Formula; Method; Remark; Electron barrier [eV]
amorphous Hf₀.₇Ga₀.₃O₁.₈₅ on a SiGe substrate; ML-r²SCAN with hybrid band edges; "a learned potential made the glass; this method failed a lab check"; 1.65
amorphous Pr₀.₉Sc₀.₁O₁.₅ on an In₂AsP substrate; ML-r²SCAN with hybrid band edges; "a learned potential made the glass; this method failed a lab check; 4f levels left out"; 2.73
amorphous B₀.₉Al₀.₁O₁.₅ on a Ga₂AsSb substrate; ML-r²SCAN with hybrid band edges; "a learned potential made the glass; this method failed a lab check"; 4.48
amorphous Ho0.6Sc0.4O1.5 on GaN; ML-r²SCAN with hybrid band edges; "a learned potential made the glass; this method failed a lab check; 4f levels left out"; 1.49
amorphous Ga0.5Ta0.5O1.45P0.36 on GaN; ML-r²SCAN with hybrid band edges; "a learned potential made the glass; this method failed a lab check"; 1.46
amorphous Ti1O1.71N0.19 on 4H-SiC; ML-r²SCAN with hybrid band edges; "a learned potential made the glass; this method failed a lab check"; -0.64
amorphous Hf₀.₇Sn₀.₃O₁.₇₁N₀.₁₉ on a Si substrate; ML-r²SCAN with hybrid band edges; "a learned potential made the glass; this method failed a lab check"; 0.57
amorphous In2O3 on 4H-SiC; ML-r²SCAN with hybrid band edges; "a learned potential made the glass; this method failed a lab check"; -1.85
amorphous Ti₀.₈Zr₀.₂O₂ on a 4H-SiC substrate; ML-r²SCAN with hybrid band edges; "a learned potential made the glass; this method failed a lab check"; -0.36
amorphous Zr₀.₇Mg₀.₃O₁.₇ on a 4H-SiC substrate; ML-r²SCAN with hybrid band edges; "a learned potential made the glass; this method failed a lab check"; 0.46
amorphous Co₀.₆Si₀.₄O₁.₄ on a GaN substrate; ML-r²SCAN with hybrid band edges; "a learned potential made the glass; this method failed a lab check"; 2.36
amorphous Tb₀.₇Zr₀.₃O₁.₆₅ on a 4H-SiC substrate; ML-r²SCAN with hybrid band edges; "a learned potential made the glass; this method failed a lab check; 4f levels left out"; 0.10
amorphous Sc₀.₇Ba₀.₃O₀.₉₈N₀.₂₅ on a GaN substrate; ML-r²SCAN with hybrid band edges; "a learned potential made the glass; this method failed a lab check"; 1.32
amorphous InPrO₃ on a monolayer WS₂ substrate; ML-r²SCAN with hybrid band edges; "a learned potential made the glass; this method failed a lab check; 4f levels left out"; 1.29
amorphous Al0.5Dy0.5O0.91N0.39 on GaN; ML-r²SCAN with hybrid band edges; "a learned potential made the glass; this method failed a lab check; 4f levels left out"; 1.37
amorphous BeO on an InGaAs₂ substrate; ML-r²SCAN with hybrid band edges; "a learned potential made the glass; this method failed a lab check"; 4.26